cubic ScCu24Al7 (space group #225) was studied in ML-DFT-r2SCAN, where its bulk modulus B0 equals 146 GPa.
Within ML-DFT-HSE06, monoclinic Tl2V2FeCl13 (space group #12) is found to have a predicted Eg of 1.71 eV.
Within ML-DFT-r2SCAN, the interface between Sn3Au and a-Al2O3 (remark: a learned potential made the glass) is found to have a work of separation W_sep without relaxation of 0.44 J/m^2.
Within ML-r2SCAN with HSE06 band edges, nitrogen incorporated on the oxygen sublattice in monoclinic ZnZrNb2O8 (space group #3) (remark: further charges may be stable) is found to have a charge-state transition level (0/−1) referenced to the VBM of 1.97 eV.
tetragonal CuMgInF6 (space group #102) was studied in ML-DFT-r2SCAN, where its plasma frequency ωp equals 0.56 eV.
Within ML-DFT-r2SCAN, a (111)-oriented surface of orthorhombic antimony selenide iodide (SbSeI) (space group #62) is found to have an ionization potential of 5.89 eV.
Within ML-r2SCAN+rVV10, monoclinic Cs5As5S9O6 (space group #5) is found to have a me* of 1.79 m0.
Within ML-r2SCAN+rVV10 with HSE06 band edges, I4/mmm Sr4P2O(101) on R-3c Al2O3(11-23), fit 2 is found to have a valence band lineup (film measured from the substrate) of 3.41 eV.
monoclinic Ca2Zn2In (space group #12) was studied in ML-DFT-PBEsol, where its resistivity ρ at 300 K equals 36.1 μΩ-cm.
orthorhombic Rh2ZnB (space group #63) was studied in ML-DFT-r2SCAN, where its predicted Eg equals 0.00 eV.
Within ML-r2SCAN+rVV10 with HSE06 band edges, hexagonal Re(0001)/monoclinic MgV2O6(001) (remark: this method failed a lab check) is found to have a Schottky barrier height for electrons of 0.61 eV.
A (11-20)-oriented surface of rhombohedral MgCdS2 (space group #160) (from the bulk band edges) was studied in ML-r2SCAN+rVV10, where its ionization potential equals 6.43 eV.
Cd3Ge2IO5 (space group P-3) was studied in ML-DFT-r2SCAN, where its lattice contribution to the thermal conductivity at 300 K (directional average, single isotope per element, r2SCAN + BTE) equals 1.47 W m⁻¹ K⁻¹.
Within ML-DFT-r2SCAN, orthorhombic Ta3MnCoB5 (space group #31) is found to have an orientation-averaged linear expansion coefficient α(300 K) of 5.8 ×10⁻⁶ K⁻¹.
Ag on Ca's site in CaMoO4 (space group I41/a) (in the growth that favours it most) was studied in ML-r2SCAN with HSE06 band edges (remark: further charges may be stable), where its formation energy with the Fermi level at midgap equals 0.91 eV.
Within ML-DFT-r2SCAN, the interface between largely disordered Ca3Ir and a-SiO2 (remark: a learned potential made the glass) is found to have a work of separation W_sep without relaxation of 3.08 J/m^2.